Machine-learning estimates for known or invented materials

Calculations on CsB₃H₈ in Cmcm, No. 63 with ML-r2SCAN meta-GGA yield an electronic permittivity of 2.4.